Estimated by a model fitted to DFT

ML-r²SCAN+rVV10 predicts that a Nb5Ge3 (110)/dicobalt silicide (100) stack has a work of separation of 5 J/m². ML-r²SCAN+rVV10 gives an YNi2 (111)/zirconium dodecaboride (111) stack a work of separation of 5.6 J/m². ML-r²SCAN+rVV10 gives a ferroelectric orthorhombic zirconia (210)/indium fluoride (01-12) stack a work of separation of 1.5 J/m². ML-r²SCAN+rVV10 gives a pentaniobium trisilicide (110)/phosphorus pentoxide (100) stack (remark: this method failed a lab check: work of separation) a work of separation of 1 J/m². ML-r²SCAN+rVV10 predicts that aluminum (001) on an α-cristobalite-type silica (111) substrate (remark: this method failed a lab check: a work of adhesion's change between two substrates) has a work of separation of 0.7 J/m². ML-r²SCAN+rVV10 gives a Pt2B (0001)/lead iodide (0001) [4H polytype] stack (remark: this method failed a lab check: work of separation) a work of separation of 0.6 J/m². ML-r²SCAN+rVV10 predicts that a protactinium nitride (100)/strontium metasilicate (100) stack (remark: this method failed a lab check: work of separation) has a work of separation of 1 J/m². ML-r²SCAN+rVV10 gives Fd-3m LaNi2(100) on Fm-3m Au(111) a work of separation of 2.8 J/m².